| formula | space group | theory | result |
|---|---|---|---|
| Ba3DyLuTe6 | R-3c | ML-r2SCAN+rVV10 | atomic volume 36.6 A^3/atom |
| LaCu2SnSb | P4/nmm | ML-r2SCAN | interband ε2 at 5 eV 8.15 |